# Learned estimates of DFT results

With ML-r2SCAN+rVV10, we obtain for a neutral missing Te atom in AlCdLiTe3 (C222_1) (Te-rich chemical potentials) a formation energy of 2.7 eV.
With ML-DFT (r2SCAN), we obtain for a neutral C vacancy in Ta2OsC3 (P-62m) (C-rich) a formation energy of 0.2 eV.
With ML-DFT (r2SCAN), we obtain for a neutral missing C atom in Ta5TiC4 (C2/m) (C-rich chemical potentials) a formation energy of 2.2 eV.
Calculations on a neutral missing Ir atom in Ru3Ir10Fe3 (P2/m) (Ir-rich chemical potentials) with ML-DFT (r2SCAN) yield a formation energy of 1.7 eV.
With ML-r2SCAN+rVV10, we obtain for a neutral Se vacancy in NaSr4AsTe2Se (P63/mmc) (Se-rich) a formation energy of 5.3 eV.
With ML-DFT (r2SCAN), we obtain for a neutral Nb vacancy in InNbO4 (P2/c) (Nb-rich) a formation energy of 15.4 eV.
Calculations on a neutral missing O atom in MgBiO3 (P2_1/m) (O-rich chemical potentials) with ML-r2SCAN+U yield a formation energy of 1.0 eV.
With ML-DFT (r2SCAN), we obtain for a neutral missing Ba atom in Zn3BaGe2 (C2/m) (Ba-rich chemical potentials) a formation energy of 3.0 eV.
With ML-r2SCAN+rVV10, we obtain for a neutral missing Se atom in CdLu2Se4 (Fd-3m) (Se-rich chemical potentials) a formation energy of 3.5 eV.
With ML-DFT (r2SCAN), we obtain for a neutral Ga vacancy in Zr3Ga4C6 (R-3m) (Ga-rich) a formation energy of 1.9 eV.
With ML-DFT (r2SCAN), we obtain for a neutral Ru vacancy in TaRuP (P63cm) (Ru-rich) a formation energy of 1.5 eV.
With ML-DFT (r2SCAN), we obtain for a neutral missing Ca atom in Ca3SeF3 (R-3) (Ca-rich chemical potentials) a formation energy of 1.6 eV.
With ML-r2SCAN+rVV10, we obtain for a neutral La vacancy in LaCuSb2 (P4/nmm) (La-rich) a formation energy of 5.0 eV.
With ML-DFT (r2SCAN), we obtain for a neutral missing Cd atom in Pt3CoFeCd3S10 (R3m) (Cd-rich chemical potentials) a formation energy of 1.9 eV.
With ML-DFT (r2SCAN), we obtain for a neutral Ge vacancy in CuGe53 (F-43m) (Ge-rich) a formation energy of 1.6 eV.
With ML-DFT (r2SCAN), we obtain for a neutral missing Y atom in MnYP (P-62m) (Y-rich chemical potentials) a formation energy of 3.1 eV.
Calculations on a neutral missing O atom in SnZnCa2O5 (Cmc2_1) (O-rich chemical potentials) with ML-DFT (r2SCAN) yield a formation energy of 4.2 eV.
With ML-DFT (r2SCAN), we obtain for a neutral missing Se atom in Ti8Hf5C4Se2N2 (I-4m2) (Se-rich chemical potentials) a formation energy of 3.8 eV.
With ML-DFT (r2SCAN), we obtain for a neutral missing O atom in PdYb2O4 (Cmce) (O-rich chemical potentials) a formation energy of 2.5 eV.
With ML-DFT (r2SCAN), we obtain for a neutral Ge vacancy in Nb3Ge5 (P-421m) (Ge-rich) a formation energy of 1.1 eV.
With ML-DFT (r2SCAN), we obtain for a neutral missing S atom in CrPt3S6 (R-3) (S-rich chemical potentials) a formation energy of 2.0 eV.
Calculations on a neutral missing O atom in V6Al4MnLiO16 (R-3m) (O-rich chemical potentials) with ML-DFT (r2SCAN) yield a formation energy of 5.9 eV.
With ML-DFT (r2SCAN), we obtain for a neutral missing Ru atom in Ga2RuY8 (C2/m) (Ru-rich chemical potentials) a formation energy of 2.3 eV.
With ML-DFT-PBEsol, we obtain for a neutral missing N atom in InHf2N (P6_3/mmc) (N-rich chemical potentials) a formation energy of 4.4 eV.
With ML-DFT (r2SCAN), we obtain for a neutral Ge vacancy in La3AlGe3 (Imm2) (Ge-rich) a formation energy of 1.8 eV.
Calculations on a neutral Pt vacancy in Ni12Pt2Si7 (P-6) (Pt-rich) with ML-DFT (r2SCAN) yield a formation energy of 0.7 eV.
With ML-r2SCAN+rVV10, we obtain for a neutral missing Te atom in Be2CdMgTe4 (I-42m) (Te-rich chemical potentials) a formation energy of 3.0 eV.
With ML-r2SCAN+rVV10, we obtain for a neutral missing Se atom in LuKGeSe3 (P2_1/m) (Se-rich chemical potentials) a formation energy of 2.9 eV.
Calculations on a neutral Ir vacancy in Zr3Ir (Pm-3n) (Ir-rich) with ML-DFT (r2SCAN) yield a formation energy of 4.4 eV.
With ML-r2SCAN+rVV10, we obtain for a neutral missing Rh atom in Rh5Ru5Sr4 (P-4) (Rh-rich chemical potentials) a formation energy of 1.3 eV.
With ML-DFT (r2SCAN), we obtain for a neutral O vacancy in Yb(NO3)3 (P21/c) (O-rich) a formation energy of 0.5 eV.
Calculations on a neutral missing Te atom in Sr2NaAsTe (P4/nmm) (Te-rich chemical potentials) with ML-r2SCAN+rVV10 yield a formation energy of 4.5 eV.